Surrogate-model predictions

Q: What does ML-r2SCAN+rVV10 give for I4/mmm Ca4Sb2O(001) on Pa-3 MgSe2(100)?
A: The work of separation is 0.71 J/m².

Task: estimate the ML-r2SCAN+rVV10 result for LaZn(110) (Pm-3m)/ThNi$_{2}$(10-10) (P6/mmm).
Answer: work of separation 3.24 J/m²

Q: What does ML-r2SCAN+rVV10 give for tungsten(100) (Im-3m)/Nb$_{3}$Te$_{4}$(10-10) (P6$_{3}$/m)?
A: The work of separation is 2.83 J/m².

Q: What does ML-r2SCAN+rVV10 give for TaNi$_{3}$(001) (Pmmn)/copper germanide (001) (Pmmn)?
A: The work of separation is 4.01 J/m².

Q: What does ML-r2SCAN+rVV10 give for LuRh$_{2}$(110) (Fd-3m)/copper zinc germanium sulfide (110) (I-42m) (remark: this method failed a lab check: work of separation)?
A: The work of separation is 2.33 J/m².

Task: estimate the ML-r2SCAN+rVV10 result for ytterbium(111) (Fm-3m)/silver(100) (Fm-3m).
Answer: work of separation 2.06 J/m²

Task: estimate the ML-r2SCAN+rVV10 result for Pnma Ni2Ge(101) on Cmcm ZrGe2(021).
Answer: work of separation 2.71 J/m²

Q: What does ML-r2SCAN+rVV10 give for iridium(001) bonded to C-terminated Ti$_{3}$AlC(001) (remark: this method has passed no lab check, and failed one on pairs that react)?
A: The work of separation is 5.27 J/m².

Q: What does ML-r2SCAN+rVV10 give for gallium(010) bonded to strontium orthotitanate (001) (remark: this method failed a lab check: a work of adhesion's change between two substrates)?
A: The work of separation is 0.82 J/m².

Q: What does ML-r2SCAN+rVV10 give for Bi$_{2}$GeO$_{5}$(100) (Cmc2$_{1}$)/titanium dioxide (112) (I4$_{1}$/amd)?
A: The work of separation is 1.31 J/m².

Task: estimate the ML-r2SCAN+rVV10 result for Al$_{3}$Sc(111) bonded to antimony trioxide (100) (remark: this method failed a lab check: a work of adhesion's change between two substrates).
Answer: work of separation 0.48 J/m²

Task: estimate the ML-r2SCAN+rVV10 result for ErNiSb(110) (F-43m)/lead telluride (110) (Fm-3m).
Answer: work of separation 1.67 J/m²

Q: What does ML-r2SCAN+rVV10 give for nickel monosilicide (001) (Pnma)/cobalt(10-11) (P6$_{3}$/mmc)?
A: The work of separation is 3.84 J/m².

Q: What does ML-r2SCAN+rVV10 give for vanadium(110) (Im-3m)/LiPb(10-11) (R-3m)?
A: The work of separation is 2.38 J/m².

Q: What does ML-r2SCAN+rVV10 give for Cmcm Zr3AlN(001) on Pna21 BiInO3(100) (remark: this method failed a lab check: work of separation)?
A: The work of separation is 3.91 J/m².

Task: estimate the ML-r2SCAN+rVV10 result for nickel(001) bonded to niobium monoboride (010) (remark: this method has passed no lab check, and failed one on pairs that react).
Answer: work of separation 4.74 J/m²

Q: What does ML-r2SCAN+rVV10 give for MgPd(110) (Pm-3m)/KSmS$_{2}$(10-14) (R-3m) (remark: this method failed a lab check: work of separation)?
A: The work of separation is 0.87 J/m².

Task: estimate the ML-r2SCAN+rVV10 result for P6/mmm ZrB2(0001) on R-3m CsICl2(10-11) (remark: this method failed a lab check: work of separation).
Answer: work of separation 2.68 J/m²

Task: estimate the ML-r2SCAN+rVV10 result for scandium trialuminide (100) (Pm-3m)/ThNi$_{2}$(10-11) (P6/mmm).
Answer: work of separation 3.19 J/m²

Q: What does ML-r2SCAN+rVV10 give for P63/mmc Nb2AlC(0001) on Fm-3m ZrB12(100)?
A: The work of separation is 4.89 J/m².

Q: What does ML-r2SCAN+rVV10 give for iridium oxide (110) (P4$_{2}$/mnm)/ZrCoBi(100) (F-43m) (remark: this method failed a lab check: work of separation)?
A: The work of separation is 3.38 J/m².

Task: estimate the ML-r2SCAN+rVV10 result for MgAu(100) (Pm-3m)/Hf$_{5}$Ge$_{3}$(10-10) (P6$_{3}$/mcm).
Answer: work of separation 3.2 J/m²

Task: estimate the ML-r2SCAN+rVV10 result for MgPd(110) (Pm-3m)/sodium fluoride (100) (Fm-3m) (remark: this method failed a lab check: work of separation).
Answer: work of separation 0.43 J/m²

Q: What does ML-r2SCAN+rVV10 give for nickel(111) bonded to diamond-structured carbon(001) (remark: this method failed its lab check)?
A: The work of separation is 3.57 J/m².

Task: estimate the ML-r2SCAN+rVV10 result for magnesium aluminate (110) (Fd-3m)/barium nickelate (11-20) (P6$_{3}$/mmc).
Answer: work of separation 1.19 J/m²

Q: What does ML-r2SCAN+rVV10 give for magnesium germanide (111) (Fm-3m)/neodymium oxytelluride (103) (I4/mmm)?
A: The work of separation is 0.83 J/m².

Task: estimate the ML-r2SCAN+rVV10 result for molybdenum(110) (Im-3m)/beryllium fluoride (10-10) (P3$_{1}$21) (remark: this method failed a lab check: work of separation).
Answer: work of separation 0.79 J/m²

Q: What does ML-r2SCAN+rVV10 give for YPt$_{2}$(110) (Fd-3m)/palladium diarsenide (110) (Pa-3)?
A: The work of separation is 2.68 J/m².

Task: estimate the ML-r2SCAN+rVV10 result for aluminum(100) (Fm-3m)/dimolybdenum nitride (001) (I4$_{1}$/amd).
Answer: work of separation 2.84 J/m²

Task: estimate the ML-r2SCAN+rVV10 result for barium zinc oxysulfide (110) (Cmcm)/mercuric fluoride (111) (Fm-3m).
Answer: work of separation 1.44 J/m²

Q: What does ML-r2SCAN+rVV10 give for P6/mmm SrPd5(10-10) on I4/mmm WSi2(001)?
A: The work of separation is 4.19 J/m².

Task: estimate the ML-r2SCAN+rVV10 result for Mo$_{3}$Ge(111) (Pm-3n)/TiW(111) (Fd-3m) [bcc (111)].
Answer: work of separation 4.71 J/m²